Wherever a method is named below, the value is a machine-learned estimate of what it would give, not a calculation or measurement. Some random noise has been added.

Using ML-HSE06 hybrid DFT, we find that the binding energy (positive means attraction) for neutral pair from neutral constituents for chlorine substituting for arsenic paired with tin substituting for indium in CuAu-I ordered InGaAs2 (P-4m2, no. 115, an ordered alloy) is 0.1 eV.
For reference, the ML-HSE06 hybrid DFT binding energy (positive if they attract) (between neutral defects) for the Pt<sub>Ti</sub>–Mn<sub>i</sub> pair in rutile titania is 2.7 eV.
The predicted pair binding energy (energy of the isolated neutral defects minus that of the neutral pair) for an extra boron atom on the monolayer next to an adsorbed cobalt atom in WSe2 monolayer, using ML-HSE06 hybrid DFT, is about 1.5 eV.
System: the chlorine-hafnium pair (Cl(i)–Hf(i)) in θ-Al2O3 (C2/m); functional: ML-HSE06 hybrid DFT; binding energy (positive if they attract) (between neutral defects): 6.0 eV.
Checked the ML-HSE06 hybrid DFT binding energy for neutral pair from neutral constituents (positive means attraction) for a carbon-on-cerium substitution complexed with iron at an interstitial site in fluorite ceria and got about 4.7 eV.
With ML-HSE06 hybrid DFT, the pair binding energy for neutral defects (positive if bound) for a pair made of Se replacing S and a Ru interstitial in 2H-WS2 (P63/mmc, No. 194) is 0.1 eV.
For Ag_i-Zn_Hf in hafnon (hafnium silicate), the ML-HSE06 hybrid DFT binding energy of the complex (neutral pair from neutral constituents, positive = bound) is 6.71 eV.
What does ML-HSE06 hybrid DFT give for the E_b for neutral pair from neutral constituents (energy cost of separating the pair) of Moᵢ–Be(Y) in cubic yttrium oxide? 5.44 eV.
